ML-r²SCAN predicts that cubic Ga₄ON₃ (space group P-43m) has a ρ(300 K) of 24.7 uOhm cm.
ML-PBEsol predicts that tetragonal Fe₂₁Sb₄Pd₂₉Au (space group P4/mmm) has a ρ(300 K) of 14.3 uOhm cm.
ML-r²SCAN predicts that tetragonal Al₁₆Pd₇Pt₆ (space group I4/mmm) has a ρ(300 K) of 14.5 uOhm cm.
ML-r²SCAN predicts that cubic AlMg₃ (space group Pm-3m) has a ρ(300 K) of 5.6 uOhm cm.
ML-PBEsol+SOC gives Lu4Ir7P6 (space group Im-3m) a ρ(300 K) of 101 uOhm cm.
ML-r²SCAN gives orthorhombic Ta₃TiC (space group Amm2) a ρ(300 K) of 37.1 uOhm cm.
ML-r²SCAN predicts that HfTa2W4 (space group R-3) has a ρ(300 K) of 14.1 uOhm cm.
ML-r²SCAN predicts that cubic Ga₄Li₁₅ (space group I-43d) has a ρ(300 K) of 57 uOhm cm.
ML-PBEsol predicts that monoclinic Sn₂AgSbSe₄ (space group P2/m) has a ρ(300 K) of 71 uOhm cm.
ML-r²SCAN predicts that monoclinic SnAl₂Pd₈ (space group C2/m) has a ρ(300 K) of 10.2 uOhm cm.
ML-PBEsol+SOC predicts that CoPd2S2 (space group Ibam) has a ρ(300 K) of 42.6 uOhm cm.
ML-r²SCAN predicts that orthorhombic IrRh₅Y₆ (space group Cmmm) has a ρ(300 K) of 9.1 uOhm cm.
ML-r²SCAN gives tetragonal MoZr₃N₆ (space group P4₂/nnm) a ρ(300 K) of 66 uOhm cm.
ML-r²SCAN predicts that tetragonal Al₄Ga₂CoY (space group P4/mmm) has a ρ(300 K) of 14.2 uOhm cm.
ML-r²SCAN gives orthorhombic ScTbGePH₂ (space group Amm2) a ρ(300 K) of 27.9 uOhm cm.
ML-r²SCAN predicts that TmPt2Ga (space group Pmmn) has a ρ(300 K) of 23.4 uOhm cm.